Crystal & Functional & Interfacial energy per unit area (γ_int) [J/m2] \\
\hline
film of Pt₃Pb on GaAs(110) & ML-r²SCAN & -0.26 \\
film of Hf₂Ga on β-Ga₂O₃(100) & ML-r²SCAN & -2.70 \\
film of PdSb₂ on Si(001), with segregated Ga & ML-r²SCAN & 0.76 \\
film of PdSn₃ on diamond(110) & ML-r²SCAN & 4.09 \\
film of YGa on GaP(001) & ML-r²SCAN & -0.52 \\
film of LaSi₂ on AlN(0001) & ML-r²SCAN & 1.45 \\
film of HfSi on AlGaN₂(0001) & ML-r²SCAN & 0.65 \\
film of Ag₃Sn on InP(001) & ML-r²SCAN & 0.62 \\
film of TiH₂ on InGaAs₂(001) & ML-r²SCAN & 0.84 \\
film of Mo₃Ga on 4H-SiC(000-1) & ML-r²SCAN & 2.15 \\
film of PtIn₂ on InAlAs₂(110) & ML-r²SCAN & 0.86 \\
film of Ti₂Pd on BAs(001) & ML-r²SCAN & 0.46 \\
MoNi4 on AlN(10-10) & ML-r²SCAN & 2.63 \\
film of ScNiGa₂ on H-terminated diamond(110) & ML-r²SCAN & 0.49 \\
Mo3Ge on Si(001), with segregated In & ML-r²SCAN & 1.28 \\
film of PtGa₂ on AlGaAs₂(001) & ML-r²SCAN & 0.91 \\
Zr on CdS(10-10) & ML-r²SCAN & -1.78 \\
film of LaGa₂ on Ge(110) & ML-r²SCAN & 0.25 \\
Ni on CdSe(0001) & ML-r²SCAN & 1.16 \\
film of MoPt₂Si₃ on CdSe(10-10) & ML-r²SCAN & 0.96 \\
film of WB₂ on 4H-SiC(0001) & ML-r²SCAN & 1.33 \\
film of ZrSi on α-Ga₂O₃(0001) & ML-r²SCAN & -2.80 \\
YRh5 on ZnO(0001) & ML-r²SCAN & -1.16 \\
film of GdSi₂ on AlGaN₂(0001) & ML-r²SCAN & 0.49 \\
film of TiRu on CdSe(10-10) & ML-r²SCAN & 0.78 \\
film of LuSi on diamond(111) & ML-r²SCAN & 3.09 \\
Pd2As on SiGe(001) & ML-r²SCAN & 0.03 \\
film of ScRh₃ on ZnO(10-10) & ML-r²SCAN & -0.93 \\
film of Nb₃In on AlGaN₂(10-10) & ML-r²SCAN & 1.10 \\
film of PtGe₂ on α-Ga₂O₃(0001) & ML-r²SCAN & 1.28 \\
film of Ta₃B₄ on Si(001), with segregated B & ML-r²SCAN & 1.62 \\
film of Fe₃Si on Si(111), with segregated Ba & ML-r²SCAN & 1.58 \\